Machine-learning estimates, not calculations

estimated r2SCAN+rVV10 run on MgAl2O4 (100) (Fd-3m)/XeF2 (101) (I4/mmm) interface finished: ideal work of separation (W_sep) = 1.68 J/m2
estimated r2SCAN+rVV10 run on Ba (110)/V-terminated A15-structured V3Si (001) interface (remark: this method has passed no lab check, and failed one on pairs that react) finished: separation work = 1.81 J/m2
estimated r2SCAN+rVV10 run on Ta2Ni (211) (I4/mcm)/Al (100) (Fm-3m) interface finished: ideal work of separation (W_sep) = 4.38 J/m2
estimated r2SCAN+rVV10 run on Nb (110)/C40-structured VSi2 (0001) interface (remark: this method has passed no lab check, and failed one on pairs that react) finished: separation work = 4.63 J/m2
estimated r2SCAN+rVV10 run on P63/mmc Sr(10-10) on Fm-3m TaN(100) finished: ideal work of separation (W_sep) = 1.08 J/m2
estimated r2SCAN+rVV10 run on I41/amd MoB(001) on P4/mmm FePt(001) finished: ideal work of separation (W_sep) = 5.42 J/m2
estimated r2SCAN+rVV10 run on Au(001) on AlPO4(10−12) (berlinite structure) (remark: this method failed a lab check: a work of adhesion's change between two substrates) finished: separation work = 0.39 J/m2
estimated r2SCAN+rVV10 run on MoC (10-10) (P-6m2)/Li2Te (110) (Fm-3m) interface (remark: this method failed a lab check: work of separation) finished: ideal work of separation (W_sep) = 0.89 J/m2
estimated r2SCAN+rVV10 run on Zr (0001) (P63/mmc)/Li (111) (Im-3m) interface finished: ideal work of separation (W_sep) = 1.78 J/m2
estimated r2SCAN+rVV10 run on Co (10-10) (P63/mmc)/ZnCl2 (100) (Pna21) interface (remark: this method failed a lab check: work of separation) finished: ideal work of separation (W_sep) = 1.11 J/m2
estimated r2SCAN+rVV10 run on Tl(0001) on YTaO4(−111) (M′-fergusonite structure) (remark: this method failed a lab check: a work of adhesion's change between two substrates) finished: separation work = 0.44 J/m2
estimated r2SCAN+rVV10 run on R-3c InF3(0001) on Pnma BaI2(001) finished: ideal work of separation (W_sep) = 0.67 J/m2
estimated r2SCAN+rVV10 run on PtGe2 (101) (Pnnm)/NiB (010) (Cmcm) interface finished: ideal work of separation (W_sep) = 2.18 J/m2
estimated r2SCAN+rVV10 run on Fm-3m TaC(100) on Imm2 Cu2SnTe3(101) finished: ideal work of separation (W_sep) = 1.05 J/m2
estimated r2SCAN+rVV10 run on HoTl (111) (Pm-3m)/BaHBr (001) (P4/nmm) interface (remark: this method failed a lab check: work of separation) finished: ideal work of separation (W_sep) = 0.53 J/m2
estimated r2SCAN+rVV10 run on LiTl (110) (Pm-3m)/NaH (100) (Fm-3m) interface (remark: this method failed a lab check: work of separation) finished: ideal work of separation (W_sep) = 0.45 J/m2
estimated r2SCAN+rVV10 run on Ru (10-10) (P63/mmc)/Mo2GaC (0001) (P63/mmc) interface finished: ideal work of separation (W_sep) = 6.05 J/m2
estimated r2SCAN+rVV10 run on MgSe (100) (Fm-3m)/BaZrN2 (001) (P4/nmm) interface finished: ideal work of separation (W_sep) = 0.62 J/m2
estimated r2SCAN+rVV10 run on Pnma LaScO3(100) on F-43m GaP(100) finished: ideal work of separation (W_sep) = 1.03 J/m2
estimated r2SCAN+rVV10 run on Rh (111) (Fm-3m)/SrPd5 (11-21) (P6/mmm) interface finished: ideal work of separation (W_sep) = 3.38 J/m2
estimated r2SCAN+rVV10 run on MgAu (110) (Pm-3m)/YCuS2 (100) (Pnma) interface (remark: this method failed a lab check: work of separation) finished: ideal work of separation (W_sep) = 0.8 J/m2
estimated r2SCAN+rVV10 run on Lu (0001) (P63/mmc)/ZrGe (001) (Pnma) interface finished: ideal work of separation (W_sep) = 2.78 J/m2
estimated r2SCAN+rVV10 run on NbPd3 (112) (I4/mmm)/Zr3AlN (001) (Cmcm) interface finished: ideal work of separation (W_sep) = 3.68 J/m2
estimated r2SCAN+rVV10 run on Cu (110) (Fm-3m)/TiC (100) (Fm-3m) interface finished: ideal work of separation (W_sep) = 2.34 J/m2
estimated r2SCAN+rVV10 run on PdP2O6 (210) (Pmna)/In4Se3 (100) (Pnnm) interface finished: ideal work of separation (W_sep) = 1.4 J/m2
estimated r2SCAN+rVV10 run on Ag3AsS4 (010) (Pmn21)/NaYS2 (0001) (R-3m) interface finished: ideal work of separation (W_sep) = 0.44 J/m2
estimated r2SCAN+rVV10 run on Be (0001) (P63/mmc)/PtTe (0001) (R-3m) interface finished: ideal work of separation (W_sep) = 0.71 J/m2
estimated r2SCAN+rVV10 run on P4/mmm TiAl(001) on P63/mmc C(0001) finished: ideal work of separation (W_sep) = 2.15 J/m2
estimated r2SCAN+rVV10 run on P63/mmc Ti2InN(0001) on R-3m KErTe2(0001) (remark: this method failed a lab check: work of separation) finished: ideal work of separation (W_sep) = 0.41 J/m2
estimated r2SCAN+rVV10 run on Ru (0001) (P63/mmc)/NaInSe2 (10-14) (R-3m) interface (remark: this method failed a lab check: work of separation) finished: ideal work of separation (W_sep) = 1.72 J/m2
estimated r2SCAN+rVV10 run on Tl (0001)/CuAl2-structured Ni2B (112) interface (remark: this method has passed no lab check, and failed one on pairs that react) finished: separation work = 2.02 J/m2
estimated r2SCAN+rVV10 run on B13C2 (01-12) (R-3m)/Pt2B (0001) (P63/mmc) interface finished: ideal work of separation (W_sep) = 4.24 J/m2